Ge_Zr in ZrGeO4 (space group I41/amd) (at the chemical potential limit most favorable to the defect) was studied in ML-r²SCAN with HSE06 band edges (remark: further charges may be stable), where its defect formation energy E^f for a mid-gap Fermi level equals 2.46 eV.
The (010) face of Nd2Ir2Hg (space group C2/c) was studied in ML-r2SCAN, where its vacuum work function equals 3.38 eV.
monoclinic Al2O3(100)/rhombohedral CaPtF6(01-12) was studied in ML-r²SCAN+rVV10 (remark: this method failed a lab check), where its work of separation W_sep equals 0.58 J/m².
Within ML-r²SCAN with hybrid band edges, a-Hf0.9Zr0.1O2 in contact with 4H-SiC (remark: a learned potential made the glass; this method failed a lab check) is found to have a conduction band lineup (insulator measured from the semiconductor) of 0.82 eV.
Interstitial H in LiBa2PaS5 (space group Cmc21) was studied in ML-r²SCAN+rVV10 with HSE06 band edges (remark: further charges may be stable), where its E(+/0) - E_VBM equals 1.86 eV.
I4mm Pb2ZrTiO6(110) [perovskite (100)] on Cmcm NaAlF4(010) was studied in ML-r²SCAN+rVV10 with HSE06 band edges, where its valence band lineup (film measured from the substrate) equals 4.64 eV.
Zr3O5 (space group Cmcm) was studied in ML-r2SCAN, where its estimated energy band gap equals 0.04 eV.
V_S in Hf2SeS3 (space group P-3m1) (at the chemical potential limit most favorable to the defect) was studied in ML-r²SCAN+rVV10 with HSE06 band edges (remark: further charges may be stable), where its defect formation energy E^f for a mid-gap Fermi level equals 1.04 eV.
Within ML-r²SCAN+rVV10, Ge12H16O4 (space group P-1) is found to have a formation enthalpy of -0.28 eV per atom.
Fe_Ga in Ga4AsP3 (space group P-43m) was studied in ML-HSE06 (remark: further charges may be stable), where its E(0/−) - E_VBM equals 0.60 eV.
LaAuO3(SeO3) (space group P21/c) was studied in ML-r2SCAN, where its total (electronic + ionic) dielectric constant equals 10.2.
Within ML-r2SCAN, the (101) face of Rb2MgGeTe4 (space group I-42m) is found to have an E_surf of 0.26 J/m².